Surrogate-model predictions

crystal; functional; work of separation [J/m²]
Zr (101̄1)/LaSe (100); estimated r2SCAN+rVV10; 1.77